Estimated by a model fitted to DFT

Q: What does ML-r2SCAN+rVV10 give for rhombohedral Ti₈C₅(011̄2) on rock-salt LiI(100) (remark: this method failed a lab check: work of separation)?
A: The interface separation energy is 0.55 J/m^2.

Task: estimate the ML-r2SCAN+rVV10 result for tetragonal Zr₉S₂(001) on orthorhombic InI(010) (remark: this method failed a lab check: work of separation).
Answer: interface separation energy 1.97 J/m^2